Rough figures, taken from calculations and perturbed at random

β-Ga2O3, N_O substitutional defect in the first coordination shell of the Mg-on-Ga substitution / approximate HSE06 / binding energy (attraction positive) for Mg_Ga(-1) + N_O(+1) → Mg_Ga–N_O(0): 0.2 eV
monoclinic HfO2, complex of a Ba atom occupying a Hf site and a F_i interstitial / approximate HSE06 (remark: Ba_Hf–F_i can rearrange into a lower defect; the host may rearrange around Ba_Hf(0); F_i can rearrange into a lower defect) / binding energy (attraction positive) for Ba_Hf(0) + F_i(-1) → Ba_Hf–F_i(-1): 1.73 eV
α-Al2O3, substitutional Cl on the O site next to interstitial O / approximate HSE06 / stabilization energy of the pair in Cl_O(+1) + O_i(0) → Cl_O–O_i(+1): 0.52 eV
tetragonal SrTiO3, V_O defect next to a vacant Ti site / approximate HSE06 (remark: sensitive to the host's soft mode; the perfect host can distort, which the reference lacks; the host may rearrange around v_O–v_Ti(0); the host may rearrange around v_Ti(0); v_Ti can rearrange into a lower defect) / binding energy (positive if they attract) (between neutral defects): 5.26 eV